magnesium/gallium nitride (0001)
functional: ML-r2SCAN with HSE06 band edges
remark: this method failed a lab check
hole barrier: 2.36 eV